Machine-learning estimates, not calculations

* zinc-blende InP (F-43m), nearest-neighbour pair of a single In vacancy and interstitial Li: estimated HSE06 association energy for v_In(-1) + Li_i(+1) → v_In–Li_i(0) 0.73 eV
* wurtzite GaN (P63mc), In_Ga-Co_i complex: estimated HSE06 reaction energy gain for In_Ga(0) + Co_i(+1) → In_Ga–Co_i(+1) 0.05 eV